Lu$_{2}$Si$_{2}$O$_{7}$ (lutetium disilicate) (P2$_{1}$/c, monoclinic), for T = 300 K / ML-r2SCAN meta-GGA / four-phonon percentage of the total scattering rate of heat-carrying phonons: 7.6
interface of In$_{0.125}$Ga$_{0.875}$As$_{0.8125}$P$_{0.1875}$ with In$_{0.4375}$Ga$_{0.5625}$As$_{0.8125}$P$_{0.1875}$, (001) orientation, at the in-plane lattice constant of AlP$_{0.8125}$Sb$_{0.1875}$ / ML-HSE06 + SOC / predicted energy gap of In$_{0.4375}$Ga$_{0.5625}$As$_{0.8125}$P$_{0.1875}$: 1.01 eV
La$_{2}$CoIr$_{3}$Al$_{4}$ (P-4m2, tetragonal) / ML-r2SCAN meta-GGA / d(log moment)/d(log volume): 3.92
ZnCu3Ag2Rh (C222) / ML-r2SCAN meta-GGA / D$_{calc}$: 9.9 g/cm³
Ti$_{3}$SeBr$_{7}$ (P3, trigonal) / ML-r2SCAN+U+rVV10 / ab-plane hole mass: 6.8 m_0
Ca$_{2}$Ta$_{6}$O$_{15}$(TeO$_{3}$)$_{2}$(001) surface (Pmmn, orthorhombic) / ML-r2SCAN meta-GGA / mean tensile surface stress (τ$_{11}$ + τ$_{22}$)/2: 0.33 N/m
Sc2AsN3 (Cmc21) / ML-r2SCAN + SOC / valence-band spin-splitting energy: 0.35 meV
Cs$_{2}$TlScF$_{6}$ (R-3, rhombohedral) / ML-r2SCAN meta-GGA / predicted direct gap E$_{g}$,dir with spin-orbit coupling included: 5.22 eV
ScAl$_{31}$Sb$_{16}$P$_{16}$ (C2, monoclinic) / ML-HSEsol / D$_{calc}$: 3.48 g/cm³
Lu3InO6 (Ia-3), at 300 K / ML-r2SCAN meta-GGA / median phonon mean free path for heat conduction: 130 nm
Ta$_{3}$Mn$_{4}$Al (P4/mmm, tetragonal) / ML-r2SCAN meta-GGA / elastic constant C$_{13}$: 127 GPa
Li$_{3}$PdGa$_{3}$O$_{8}$ (R-3m, rhombohedral) / ML-r2SCAN meta-GGA / predicted minimum direct energy gap: 2.58 eV
Ca2GeS4 (Pbca) / ML-r2SCAN+rVV10 / mean atomic volume: 23.8 Å³ per atom
Tb$_{5}$Y$_{2}$Al$_{13}$Pd$_{4}$ (Pm, monoclinic) / ML-r2SCAN meta-GGA / daylight transmittance of a 10 nm film: 21.4 %
GeS$_{2}$ (germanium(IV) sulfide) (R-3m, rhombohedral), Sb$_{\mathrm{Ge}}$ / ML-DD-RSH-CAM (remark: further charges may be stable) / transition level ε(+1/0) measured down from the CBM: 0.48 eV
Ni$_{5}$ZnSb (P4/mmm, tetragonal) / ML-r2SCAN meta-GGA / cohesive energy including spin-orbit coupling: 3.91 eV per atom